At the ML-r²SCAN level, MnOsAs (P-62m) shows a reflectance (650 nm) of 48.2 %.
According to ML-r²SCAN, NiZrSe5 (C2/m) has a transverse sound speed of 1.74 km/s.
According to ML-r²SCAN, ordered Sn4.5Ge0.5Se2S6 (I-4) has a cohesive energy of 3.42 eV/atom.
According to ML-r2SCAN+rVV10, a neutral vacancy on the S sublattice (V(S)) in ZnIn2S3 (R3m) has a change of the net moment by a vacancy of 0.000 μB.
According to ML-r²SCAN, Sc4BiSb (F-43m) has an interband ε2 (1 eV) of 25.5.
At the ML-r²SCAN level, TiNi2Si3 (I4/mmm) shows a states at Fermi level with spin-orbit coupling of 0.374 per eV per atom.
According to ML-r2SCAN with HSE06 band edges, substitutional Bi on the Pb site (Bi(Pb)) in Ag2BePbSe4 (I-4) (at the defect's most favorable μ limit) (remark: further charges may be stable) has a formation energy with Fermi level at valence band top (charge 0) of 0.66 eV.
At the ML-r²SCAN level, KClO4 (F-43m) shows a birefringence of 0.000.
At the ML-r²SCAN level, Nb2C3 (I-43d) shows an interband ε2 (2 eV) of 21.1.
At the ML-r²SCAN level, ScNiC4Ga2 (P4/mmm) shows a universal anisotropy index of 1.75.
At the ML-r²SCAN level, ScGdO2 (R-3m) shows a Debye temperature of 409 K.
At the ML-r²SCAN level, CoIrZn4 (P2) shows a Debye temperature of 320 K.
According to ML-r²SCAN, CaAg6F8 (R-3) has an ionic permittivity of 8.4.
At the ML-r²SCAN level, Ni4Ir3Sc (C2/m) shows a lowest plasma frequency of 3.01 eV.
At the ML-r²SCAN level, CaCoRh2Mg4 (R-3m) shows a universal anisotropy index of 1.65.
According to ML-r²SCAN, Sc6AsSe3 (P2_1/m) has a states at Fermi level with spin-orbit coupling of 0.574 per eV per atom.
At the ML-r2SCAN + SOC level, CsRbBeI4 (P2_1/m) shows a valence spin splitting of 0.00 meV.
According to ML-r2SCAN + SOC, Sc21Fe3Bi8O48 (I4_1/a) has a r2SCAN gap with the coupling of 1.64 eV.
According to ML-r²SCAN, the (001) surface of InAlO3 (Pnma) has a filled surface states above valence top of 0.377 eV.
At the ML-r²SCAN level, ErCuPb (P6_3mc) shows an interband ε2 (2 eV) of 34.2.
At the ML-r2SCAN+rVV10 level, SrZnGeSe4 (Ama2) shows an elastic constant (C12) of 21 GPa.
According to ML-r2SCAN+rVV10 shifted to the HSE06 gap, K3RbTl2ZnBr8 (Fmmm) has a refractive index at 589 nm of 1.86.
At the ML-r2SCAN+rVV10 and r2SCAN level, RbSbO (Pm) shows a highest polar longitudinal frequency of 634 cm-1.
According to ML-r²SCAN, a neutral vacancy on the La sublattice (V(La)) in La3Sn5 (Cmcm) (La-rich conditions) has a unrelaxed formation energy of 3.21 eV.